Crystal	Symmetry	Case	Theory	Ionization potential [eV]
TiBaN₂	Pmmn	(001) surface plane, from the bulk band edges	ML-HSE06 hybrid DFT	2.2